Predictions of a model fitted to DFT for known or invented materials.

We ran ML-r2SCAN meta-GGA on tetragonal Ag₁₂Mg (I4/mmm) and found that its interband ε_2 averaged over 800–2500 nm is 19. When the monoclinic Cu₂GeS₃(010)/cubic BeSe(110) interface is calculated with ML-r2SCAN+rVV10, the shortest film–substrate distance is 2.1 Å. When Ag2Si2O5 (P212121) is calculated with ML-r2SCAN meta-GGA, the energy separation between the two highest valence bands is 0.00 eV. We ran ML-r2SCAN+U shifted to the HSE06 gap on tetragonal VMnSr₂O₆ (I4/mmm) and found that its estimated absorption edge offset above E_g is 0.46 eV. We ran ML-r2SCAN meta-GGA on monoclinic BaPdCr₂O₆ (C2/c) and found that its hole effective mass including the polaron correction is 6 m_e. When trigonal HfLiKF₆ (P3̄1c) is calculated with ML-r2SCAN shifted to the HSE06 gap, the coefficient of direct absorption for 589 nm light is 0 per μm. When tetragonal PtP₆Au (P4/mmm) is calculated with ML-r2SCAN meta-GGA, the reflectivity at 650 nm is 45 %. When monoclinic NbTi₂AgTe₆ (C2/m) is calculated with ML-r2SCAN meta-GGA, the Im ε_inter at ħω = 1.25 eV is 16. When tetragonal In₂MoLa₆ (I4/mmm) is calculated with ML-r2SCAN meta-GGA, the position of the lowest plasmon resonance is 11 eV. We ran ML-r2SCAN meta-GGA on Sc2AlSi2 (Pnnm) and found that its real relative permittivity (n² − k²) at 633 nm is 5. When trigonal ordered Mg₀.₂₅Zn₀.₂₅Hg₀.₅Te(101̄0) surface (P3m1) (from the bulk band edges) is calculated with ML-r2SCAN+rVV10, the electron affinity χ is 4.7 eV. We ran ML-HSE06 hybrid DFT on In replacing Cd (In(Cd)) in tetragonal ordered Mg₀.₂Cd₀.₈S (I4̄) (remark: further charges may be stable) and found that its E_CBM - E(+1/0) is 0.0 eV. When Te6SeSO16 (P-1) is calculated with ML-HSE06 hybrid DFT, the optical refractive index is 2.0. We ran ML-r2SCAN meta-GGA on non-crystalline Co₀.₉₁B₀.₀₂P₀.₀₃C₀.₀₄ (remark: a learned potential made the glass) and found that its average CN is 12. We ran ML-r2SCAN+rVV10 shifted to the HSE06 gap on monoclinic Ir₂SiTe₃ (P2₁) and found that its η_max of an ideal 0.5 μm thick solar cell (direct transitions only) is 20 %. We ran ML-r2SCAN meta-GGA on tetragonal SnRh₁₂Ti₃ (P4/mmm) and found that its density of states at the Fermi energy including spin-orbit interaction is 0.8 per eV per atom.